Machine-learning estimates for materials that may not exist

Q: What does ML-r2SCAN give for an amorphous SiO$_{2}$/HfO$_{2}$ stack with an oxide layer whose cations are 75% titanium and 25% yttrium (remark: a learned potential made the glass; this method failed a lab check; the HfO2 is largely crystalline)?
A: The V$_{th}$ shift is -0.119 V.

Q: What does ML-r2SCAN give for amorphous SiO2/HfO2 with an oxide layer of 75% Gd and 25% Li (remark: a learned potential made the glass; this method failed a lab check; the HfO2 is largely crystalline)?
A: The V$_{th}$ shift is -0.616 V.

Q: What does ML-r2SCAN give for an amorphous SiO$_{2}$/HfO$_{2}$ stack with an oxide layer whose cations are 75% dysprosium and 25% titanium (remark: a learned potential made the glass; this method failed a lab check; the HfO2 is largely crystalline)?
A: The V$_{th}$ shift is -0.279 V.

Task: estimate the ML-r2SCAN result for an amorphous SiO$_{2}$/HfO$_{2}$ stack with an oxide layer whose cations are 50% germanium and 50% tungsten (remark: a learned potential made the glass; this method failed a lab check; the HfO2 is largely crystalline).
Answer: V$_{th}$ shift -0.198 V

Q: What does ML-r2SCAN give for amorphous SiO2/HfO2 with an oxide layer of 50% Nb and 50% W, at 10.9×10¹⁴ cations/cm² (remark: a learned potential made the glass; this method failed a lab check; the HfO2 is largely crystalline)?
A: The V$_{th}$ shift is -0.215 V.

Task: estimate the ML-r2SCAN result for an amorphous SiO$_{2}$/HfO$_{2}$ stack with an oxide layer whose cations are 50% barium and 50% nickel (remark: a learned potential made the glass; this method failed a lab check; the HfO2 is largely crystalline).
Answer: V$_{th}$ shift -1.054 V

Task: estimate the ML-r2SCAN result for an amorphous SiO$_{2}$/HfO$_{2}$ stack with an oxide layer whose cations are 75% phosphorus and 25% strontium (remark: a learned potential made the glass; this method failed a lab check; the HfO2 is largely crystalline).
Answer: V$_{th}$ shift -0.615 V

Q: What does ML-r2SCAN give for an amorphous SiO$_{2}$/HfO$_{2}$ stack with an oxide layer whose cations are 75% barium and 25% uranium (remark: a learned potential made the glass; this method failed a lab check; the HfO2 is largely crystalline)?
A: The V$_{th}$ shift is -0.906 V.

Q: What does ML-r2SCAN give for an amorphous SiO$_{2}$/HfO$_{2}$ stack with an oxide layer whose cations are 75% titanium and 25% cerium (remark: a learned potential made the glass; this method failed a lab check; the HfO2 is largely crystalline)?
A: The V$_{th}$ shift is -0.299 V.

Task: estimate the ML-r2SCAN result for an amorphous SiO$_{2}$/HfO$_{2}$ stack with an oxide layer whose cations are 75% praseodymium and 25% phosphorus (remark: a learned potential made the glass; this method failed a lab check; the HfO2 is largely crystalline).
Answer: V$_{th}$ shift -0.520 V

Task: estimate the ML-r2SCAN result for an amorphous SiO$_{2}$/HfO$_{2}$ stack with an oxide layer whose cations are 50% indium and 50% thorium (remark: a learned potential made the glass; this method failed a lab check; the HfO2 is largely crystalline).
Answer: V$_{th}$ shift -0.214 V

Task: estimate the ML-r2SCAN result for an amorphous SiO$_{2}$/HfO$_{2}$ stack with an oxide layer whose cations are 75% zirconium and 25% ruthenium (remark: a learned potential made the glass; this method failed a lab check; the HfO2 is largely crystalline).
Answer: V$_{th}$ shift -0.237 V

Task: estimate the ML-r2SCAN result for amorphous SiO2/HfO2 with an oxide layer of 75% B and 25% Ga (remark: a learned potential made the glass; this method failed a lab check; the HfO2 is largely crystalline).
Answer: V$_{th}$ shift -0.067 V

Task: estimate the ML-r2SCAN result for an amorphous SiO$_{2}$/HfO$_{2}$ stack with an oxide layer whose cations are 75% titanium and 25% indium (remark: a learned potential made the glass; this method failed a lab check; the HfO2 is largely crystalline).
Answer: V$_{th}$ shift -0.088 V

Task: estimate the ML-r2SCAN result for an amorphous SiO$_{2}$/HfO$_{2}$ gate stack with CsO_x dipole layer (remark: a learned potential made the glass; this method failed a lab check; the HfO2 is largely crystalline).
Answer: V$_{th}$ shift -2.185 V

Task: estimate the ML-r2SCAN result for an amorphous SiO$_{2}$/HfO$_{2}$ stack with an oxide layer whose cations are 75% polonium and 25% beryllium (remark: a learned potential made the glass; this method failed a lab check; the HfO2 is largely crystalline).
Answer: V$_{th}$ shift -0.777 V

Task: estimate the ML-r2SCAN result for an amorphous SiO$_{2}$/HfO$_{2}$ stack with an oxide layer whose cations are 75% strontium and 25% europium (remark: a learned potential made the glass; this method failed a lab check; the HfO2 is largely crystalline).
Answer: V$_{th}$ shift -1.008 V

Task: estimate the ML-r2SCAN result for the a-SiO$_{2}$/a-HfO$_{2}$ interface with Ra–Sm oxide interlayer (cation ratio 50:50, total cation dose 10.9×10¹⁴ cm⁻²) (remark: a learned potential made the glass; this method failed a lab check; the HfO2 is largely crystalline).
Answer: V$_{th}$ shift -0.831 V

Q: What does ML-r2SCAN give for an amorphous SiO$_{2}$/HfO$_{2}$ stack with an oxide layer whose cations are 75% gadolinium and 25% terbium (remark: a learned potential made the glass; this method failed a lab check; the HfO2 is largely crystalline)?
A: The V$_{th}$ shift is -0.440 V.

Task: estimate the ML-r2SCAN result for an amorphous SiO$_{2}$/HfO$_{2}$ stack with an oxide layer whose cations are 50% bismuth and 50% scandium (remark: a learned potential made the glass; this method failed a lab check; the HfO2 is largely crystalline).
Answer: V$_{th}$ shift -0.457 V

Task: estimate the ML-r2SCAN result for an amorphous SiO$_{2}$/HfO$_{2}$ stack with an oxide layer whose cations are 75% tin and 25% strontium (remark: a learned potential made the glass; this method failed a lab check; the HfO2 is largely crystalline).
Answer: V$_{th}$ shift -0.348 V

Task: estimate the ML-r2SCAN result for an amorphous SiO$_{2}$/HfO$_{2}$ stack with an oxide layer whose cations are 75% tungsten and 25% barium (remark: a learned potential made the glass; this method failed a lab check; the HfO2 is largely crystalline).
Answer: V$_{th}$ shift -0.631 V

Q: What does ML-r2SCAN give for an amorphous SiO$_{2}$/HfO$_{2}$ stack with an oxide layer whose cations are 75% carbon and 25% tantalum (remark: a learned potential made the glass; this method failed a lab check; the HfO2 is largely crystalline)?
A: The V$_{th}$ shift is -0.512 V.

Task: estimate the ML-r2SCAN result for the a-SiO$_{2}$/a-HfO$_{2}$ interface with TbO_x interlayer (Tb dose 10.9×10¹⁴ cm⁻²) (remark: a learned potential made the glass; this method failed a lab check; the HfO2 is largely crystalline).
Answer: V$_{th}$ shift -0.410 V

Q: What does ML-r2SCAN give for an amorphous SiO$_{2}$/HfO$_{2}$ stack with an oxide layer whose cations are 75% aluminum and 25% rubidium (remark: a learned potential made the glass; this method failed a lab check; the HfO2 is largely crystalline)?
A: The V$_{th}$ shift is -0.569 V.

Task: estimate the ML-r2SCAN result for an amorphous SiO$_{2}$/HfO$_{2}$ stack with an oxide layer whose cations are 50% magnesium and 50% titanium (remark: a learned potential made the glass; this method failed a lab check; the HfO2 is largely crystalline).
Answer: V$_{th}$ shift -0.180 V

Task: estimate the ML-r2SCAN result for an amorphous SiO$_{2}$/HfO$_{2}$ stack with an oxide layer whose cations are 50% barium and 50% molybdenum (remark: a learned potential made the glass; this method failed a lab check; the HfO2 is largely crystalline).
Answer: V$_{th}$ shift -0.851 V

Task: estimate the ML-r2SCAN result for an amorphous SiO$_{2}$/HfO$_{2}$ stack with an oxide layer whose cations are 50% terbium and 50% tin (remark: a learned potential made the glass; this method failed a lab check; the HfO2 is largely crystalline).
Answer: V$_{th}$ shift -0.215 V

Q: What does ML-r2SCAN give for an amorphous SiO$_{2}$/HfO$_{2}$ stack with an oxide layer whose cations are 75% tin and 25% europium (remark: a learned potential made the glass; this method failed a lab check; the HfO2 is largely crystalline)?
A: The V$_{th}$ shift is -0.118 V.

Q: What does ML-r2SCAN give for an amorphous SiO$_{2}$/HfO$_{2}$ stack with an oxide layer whose cations are 75% tungsten and 25% germanium (remark: a learned potential made the glass; this method failed a lab check; the HfO2 is largely crystalline)?
A: The V$_{th}$ shift is -0.193 V.

Task: estimate the ML-r2SCAN result for the a-SiO$_{2}$/a-HfO$_{2}$ interface with SrO_x interlayer (Sr dose 10.9×10¹⁴ cm⁻²) (remark: a learned potential made the glass; this method failed a lab check; the HfO2 is largely crystalline).
Answer: V$_{th}$ shift -1.148 V